Compound; Symmetry; Method; Predicted least direct gap slope with log volume [eV]
ZnAl2TeS6; C2/c; ML-r²SCAN; -0.70
SrCr2(PSe4)3; R-3c; ML-r2SCAN+U; 0.38